## Pd2Pt9In (P4/mmm)
ML-r2SCAN results
400–700 nm absorption cross section per volume of a sphere in water in the small-particle limit: 13.7 μm²/μm³

## HfRu3Rh2 (P4mm)
ML-r2SCAN results
400–700 nm absorption cross section per volume of a sphere in water in the small-particle limit: 8.56 μm²/μm³

## BaSr3Zn3 (Cmcm)
ML-r2SCAN results
400–700 nm absorption cross section per volume of a sphere in water in the small-particle limit: 46.6 μm²/μm³

## Y6Ge2AuSe3 (C2/m)
ML-r2SCAN+rVV10 results
400–700 nm absorption cross section per volume of a sphere in water in the small-particle limit: 18.0 μm²/μm³

## SiPt5Al (P4/mmm)
ML-r2SCAN results
400–700 nm absorption cross section per volume of a sphere in water in the small-particle limit: 10.2 μm²/μm³

## Rb2PtIrN2 (Pmmm)
ML-r2SCAN results
400–700 nm absorption cross section per volume of a sphere in water in the small-particle limit: 26.3 μm²/μm³

## YRh6Ge4 (P-6m2)
ML-r2SCAN results
400–700 nm absorption cross section per volume of a sphere in water in the small-particle limit: 13.9 μm²/μm³

## Sc6MgSb2 (P-62m)
ML-r2SCAN results
400–700 nm absorption cross section per volume of a sphere in water in the small-particle limit: 18.3 μm²/μm³

## SmZr3Si2Ir4Au (P-3c1)
ML-r2SCAN results
400–700 nm absorption cross section per volume of a sphere in water in the small-particle limit: 12.3 μm²/μm³

## C49 HfGe2
ML-r2SCAN results
400–700 nm absorption cross section per volume of a sphere in water in the small-particle limit: 10.0 μm²/μm³

## Na2IrN (Cmcm)
ML-r2SCAN results
400–700 nm absorption cross section per volume of a sphere in water in the small-particle limit: 27.9 μm²/μm³

## MgRh2B (Pmma)
ML-r2SCAN results
400–700 nm absorption cross section per volume of a sphere in water in the small-particle limit: 19.3 μm²/μm³

## YPd5Au2 (Ia-3)
ML-r2SCAN results
400–700 nm absorption cross section per volume of a sphere in water in the small-particle limit: 16.7 μm²/μm³

## LaNi3Cu (Imma)
ML-r2SCAN results
400–700 nm absorption cross section per volume of a sphere in water in the small-particle limit: 15.8 μm²/μm³

## SrLaAl (Pnma)
ML-r2SCAN results
400–700 nm absorption cross section per volume of a sphere in water in the small-particle limit: 20.2 μm²/μm³

## IrZn4 (C2/c)
ML-r2SCAN results
400–700 nm absorption cross section per volume of a sphere in water in the small-particle limit: 14.0 μm²/μm³